# Values estimated by a neural network for known or invented materials

Within ML-r2SCAN, Sr(SH)Cl (Pnma) is found to have a lattice vibrational free energy at 50 K of 76.5 meV per atom.
Within ML-r2SCAN + SOC, YPBr6 (Ama2) is found to have a linear spin-splitting coefficient of the conduction band of 0.0925 eV Å.